Within ML-r²SCAN, AlPb3Si2Se3 [P2_1/m] is found to have a cell volume per atom of 28.0 Å³/atom.
GaSr2(OH)7 [C2/c] was studied in ML-r²SCAN, where its electronic part of the polarisability (α_el) equals 14.9 Å³ per formula unit.
Within ML-DD-r2SCANH with spin-orbit coupling, Cu2MgSnTe4 [I-42m] is found to have a DD-r2SCANH minimum direct gap minus fundamental gap of 0.013 eV.
Ba4Li2Sc2Ta2PdS14 [C2/c] was studied in ML-r²SCAN, where its cohesive energy equals 5.02 eV/atom.